Estimates for ideal, clean interfaces

Within ML-estimated r2SCAN+rVV10, a cubic K2O(110)/tetragonal AlInP2(112) [zincblende (110)] junction is found to have a work of separation of 1.31 J/m².

Within ML-estimated r2SCAN+rVV10, a palmierite-type Sr3V2O8(01-12)/cubic MgS(100) junction is found to have a work of separation of 0.83 J/m².

Within ML-estimated r2SCAN+rVV10, P6/mmm TaB2(10-12) on I41md NbP(103) is found to have a work of separation of 2.93 J/m².

a trigonal Ti3O(10-11)/cubic LiCl(100) junction was studied in ML-estimated r2SCAN+rVV10 (remark: this method failed a lab check: work of separation), where its work of separation equals 0.7 J/m².

Within ML-estimated r2SCAN+rVV10, a cubic RuS2(100)/hexagonal WS2(0001) junction is found to have a work of separation of 0.38 J/m².

a hexagonal AlB2(0001)/tetragonal NiSi3P4(102) junction was studied in ML-estimated r2SCAN+rVV10 (remark: this method failed a lab check: work of separation), where its work of separation equals 1.45 J/m².

Within ML-estimated r2SCAN+rVV10, P-3m1 NiTe2(0001) on F-43m SiGe(110) (remark: this method failed a lab check: work of separation) is found to have a work of separation of 0.96 J/m².

P21/c SrBiO3(10-1) on Fm-3m PbS(110) was studied in ML-estimated r2SCAN+rVV10, where its work of separation equals 0.99 J/m².